Machine-learning estimates, not calculations

| Crystal | Space group | System | Functional | Remark | Result |
|---|---|---|---|---|---|
| monoclinic HfO2 | - | complex of beryllium substituting for hafnium and lutetium in place of one hafnium atom | ML-HSE06 | - | energy lowering upon pairing, Be_Hf(+1) + Lu_Hf(-1) → Be_Hf–Lu_Hf(0) 1.1 eV |
| monoclinic ZrO2 | - | complex of substitutional aluminum on the zirconium sublattice and selenium substituting for oxygen | ML-estimated HSE06 | shallow levels aren't counted | +3/+1 level below the conduction band minimum 3.85 eV |
| beta-Si3N4 | P63/m | substitutional C on the N site with the Ta-on-Si substitution as its nearest neighbour | ML-estimated HSE06 | shallow levels aren't counted | transition level above valence band (-1/-2) 5.25 eV |
| zinc-blende GaAs | F-43m | 1NN complex of interstitial F with As at a site normally held by Ga | ML-predicted HSE06 | - | association energy for As_Ga(+2) + F_i(-1) → As_Ga–F_i(+1) 0.87 eV |